This document contains no calculations or measurements, only machine-learned estimates of what each named method would give. Some random noise has been added.

Using surrogate HSE, we find that the association energy (energy released on pairing, with all species neutral) for the Cl adatom with one Mo atom adsorbed on the sheet as its nearest neighbour in WS2 monolayer is 4.2 eV.
According to surrogate HSE, the binding energy (positive if they attract) (between neutral defects) for a substitutional Sb impurity at the O site adjacent to a Nb interstitial in cassiterite (O2Sn) equals 0.3 eV.
Property: binding energy of the complex for neutral defects (positive means attraction); system: silver in an interstitial position complexed with aluminum in an interstitial position in CuAu-type In0.5Ga0.5As (compositionally ordered alloy); surrogate HSE value: about 0.9 eV.
When O at an interstitial site next to W at an interstitial site in zinc telluride is treated with surrogate HSE, the association energy (positive means attraction) for neutral defects is 3.2 eV.
Density functional theory with surrogate HSE puts the binding energy (positive if they attract) (between neutral defects) for the complex formed by a Cu atom occupying a Mo lattice site and a P atom occupying a S lattice site (Cu_{Mo}–P_{S}) in molybdenite (moly disulfide) (P63/mmc, hexagonal) at 0.4 eV.
Density functional theory with surrogate HSE puts the binding energy (positive if they attract) (between neutral defects) for H on O's site next to interstitial Pd in bixbyite In2O3 (Ia-3) at about 2.4 eV.
The pair dissociation energy (energy needed to split the neutral pair into isolated neutral defects) that surrogate HSE assigns to WS2 monolayer containing one Cr atom adsorbed on the sheet and the W monovacancy as nearest neighbours is 6.53 eV.
For WSe2 monolayer containing an added Co atom on top of the layer and an extra Mn atom on the monolayer as nearest neighbours, the pair binding strength (energy by which the neutral pair lies below its separate neutral constituents) at the surrogate HSE level of theory is 3.2 eV.
